Estimates, from a fitted model

For each compound: ML-estimated heat conductivity [W/m·K]; ML-estimated Debye temperature θ_D [K]; ML-estimated enthalpy of formation [eV/atom]; ML-estimated bulk modulus [GPa]
Dy3InS6 1.33 274 -1.93 79
FeBiSe2O 1.44 192 -0.69 60
AlSi2HS6 2.20 285 -0.87 20.3
Tm3Al5O12 8.9 636 -3.68 190
SmPd3Se3S4 2.90 228 -0.74 60
ZnIn2Se2.78Te1.22 1.78 197 -0.64 35.4
Sc0.13Yb1.87Si2O7 4.38 493 -3.49 151
RuS1.88Te0.12 12.4 509 -0.67 179